These calculated values have been blurred a little, so none is exact

zircon-type HfSiO4, Si_Hf substitutional defect with the Si-on-Hf substitution as its nearest neighbour by approximate HSE06 (remark: Si_Hf–Si_Hf(+4) may not be converged; the host may rearrange around Si_Hf(+2)) → stabilization energy of the pair in Si_Hf(+2) + Si_Hf(+2) → Si_Hf–Si_Hf(+4) 1.43 eV
Al2O3, -3 state of vacancy-assisted Y on Al sites (with V_Al), corundum by approximate HSE06 → energy barrier for diffusion (excluding formation) (in all three dimensions) 2.76 eV
bulk 2H-WS2, 1NN complex of a single Nb atom replacing W with the W vacancy by approximate HSE06 (remark: Nb_W–v_W(-3) may not be converged) → charge-conserving binding energy for Nb_W(-1) + v_W(-2) → Nb_W–v_W(-3) -0.84 eV
monoclinic ZrO2, Sc(Zr) diffusing via V(Zr) in charge state -5 by approximate r2SCAN (remark: The guest and the vacancy have formal charges of one sign, so they may repel, and be kept together only by the definition) → activation energy for migration (along [0 0 1]) 2.37 eV
wurtzite AlN in P63mc, O on N's site next to Ti on Al's site by approximate HSE06 → reaction energy gain for O_N(+1) + Ti_Al(-1) → O_N–Ti_Al(0) 1.15 eV
wurtzite GaN, Al_Ga substitutional defect with one C atom in place of a host N atom as its nearest neighbour by approximate HSE06 (remark: the host may rearrange around C_N(+3)) → binding energy (positive if they attract) (Al_Ga(0) + C_N(+3) → Al_Ga–C_N(+3)) -0.33 eV
HfO2 in P21/c, Ar atom at an interstitial site in charge state 0, monoclinic by approximate HSE06 → diffusion barrier (within the (1 0 0) plane) 3.21 eV
α-quartz SiO2, C_O-Zr_Si complex by approximate HSE06 (remark: C_O–Zr_Si(-2) has rearranged away from the named sites) → pair binding energy for a Fermi level at the conduction band's bottom 1.04 eV
bulk hexagonal BN, C interstitial in charge state -2 by approximate r2SCAN → migration barrier (within the (0 0 1) plane) 1.36 eV
2H-MoS2 in P63/mmc, complex of Nb on the Mo site and Se replacing a S atom by approximate HSE06 → complex binding energy for total charge -1 -0.02 eV
wurtzite ZnO, complex of S at a site normally held by O and the Cu-on-Zn substitution at nearest-neighbour separation by approximate HSE06 (remark: Cu_Zn–S_O can rearrange into a lower defect) → binding energy (positive if they attract) (Cu_Zn(0) + S_O(0) → Cu_Zn–S_O(0)) 0.09 eV
4H-SiC, Cl on the C sublattice and Al on the Si sublattice on neighbouring sites by approximate HSE06 → transition level above valence band (-1/-2) 2.93 eV
CaF2 in Fm-3m, complex of a Na atom occupying a Ca site and a H interstitial by approximate HSE06 → binding energy with pair and constituents neutral 5.8 eV